# Neural-network predictions for materials that may not exist (not first-principles results)

Calculations on InZrAg2 (I212121, No. 24) with ML-r2SCAN yield a bulk modulus under hydrostatic loading of 106 GPa.

With ML-r2SCAN, we obtain for Sn2Cu3Be2 (C2/m, No. 12) a bulk modulus under hydrostatic loading of 88 GPa.

Calculations on Ti3Al (Pm-3n) with ML-r2SCAN yield a bulk modulus under hydrostatic loading of 111 GPa.

Calculations on Ca2Mn3O8 (P63mc) with ML-r2SCAN+U yield a bulk modulus under hydrostatic loading of 130 GPa.

Calculations on PdCa2Si3 (Fmmm, No. 69) with ML-r2SCAN yield a bulk modulus under hydrostatic loading of 76 GPa.

With ML-r2SCAN+rVV10, we obtain for AgGa5Te8 (I-4, No. 82) a bulk modulus under hydrostatic loading of 35 GPa.

Calculations on WCrGaC (P-6m2) with ML-r2SCAN yield a bulk modulus under hydrostatic loading of 188 GPa.

Calculations on Ru3CeB2 (P6/mmm, No. 191) with ML-r2SCAN yield a bulk modulus under hydrostatic loading of 238 GPa.

Calculations on Ga2Hg2Se5S6 (P4/mmm) with ML-r2SCAN+rVV10 yield a bulk modulus under hydrostatic loading of 27 GPa.

With ML-r2SCAN, we obtain for Co4Al11Ti4Hf (I4/m, No. 87) a bulk modulus under hydrostatic loading of 133 GPa.

Calculations on Mg4CaSrAs4 (Cmcm, No. 63) with ML-r2SCAN+rVV10 yield a bulk modulus under hydrostatic loading of 51 GPa.

Calculations on Ag2MnP2Se6 (C2/c) with ML-r2SCAN+rVV10 yield a bulk modulus under hydrostatic loading of 27 GPa.

With ML-r2SCAN, we obtain for Ga2TiCa2 (C2/m, No. 12) a bulk modulus under hydrostatic loading of 47 GPa.

Calculations on CuPtZr2 (P21/m, No. 11) with ML-r2SCAN yield a bulk modulus under hydrostatic loading of 147 GPa.

Calculations on Zr3Mg8CeS16 (P4322, No. 95) with ML-r2SCAN yield a bulk modulus under hydrostatic loading of 70 GPa.

With ML-r2SCAN, we obtain for Tl5BrSe5 (C2/m) a bulk modulus under hydrostatic loading of 29 GPa.

With ML-r2SCAN, we obtain for GaInCd2Se4 (I-4, No. 82) a bulk modulus under hydrostatic loading of 44 GPa.

With ML-r2SCAN, we obtain for Al2InPt8 (C2/m, No. 12) a bulk modulus under hydrostatic loading of 211 GPa.

With ML-r2SCAN, we obtain for Al3Au2Sc (C2/m, No. 12) a bulk modulus under hydrostatic loading of 113 GPa.

With ML-r2SCAN, we obtain for CuCr4Te8 (P-3m1) a bulk modulus under hydrostatic loading of 44 GPa.

Calculations on Pd4Au (Immm) with ML-r2SCAN yield a bulk modulus under hydrostatic loading of 177 GPa.

Calculations on AlMo3Co3Si (R3, No. 146) with ML-r2SCAN yield a bulk modulus under hydrostatic loading of 238 GPa.

With ML-r2SCAN, we obtain for Pt2MgScSi2 (P-3m1, No. 164) a bulk modulus under hydrostatic loading of 126 GPa.

With ML-r2SCAN, we obtain for Ir4LiTe8 (C2/m, No. 12) a bulk modulus under hydrostatic loading of 76 GPa.

With ML-r2SCAN, we obtain for AuCu3Zr2 (Fm-3m, No. 225) a bulk modulus under hydrostatic loading of 147 GPa.

With ML-r2SCAN+rVV10, we obtain for SiSnPd4Se12S12 (P-1) a bulk modulus under hydrostatic loading of 22 GPa.

Calculations on Ca5As2OSe (Cmc21, No. 36) with ML-r2SCAN+rVV10 yield a bulk modulus under hydrostatic loading of 49 GPa.

With ML-r2SCAN, we obtain for Cu2GeRuSe7O (P21/c, No. 14) a bulk modulus under hydrostatic loading of 45 GPa.

Calculations on B5C2 (P21/c) with ML-r2SCAN yield a bulk modulus under hydrostatic loading of 246 GPa.

Calculations on AlSnScY (F-43m, No. 216) with ML-r2SCAN yield a bulk modulus under hydrostatic loading of 71 GPa.

Calculations on Sc2NiP (Amm2) with ML-r2SCAN yield a bulk modulus under hydrostatic loading of 118 GPa.

With ML-r2SCAN+rVV10, we obtain for Cd4SSe3 (R3, No. 146) a bulk modulus under hydrostatic loading of 55 GPa.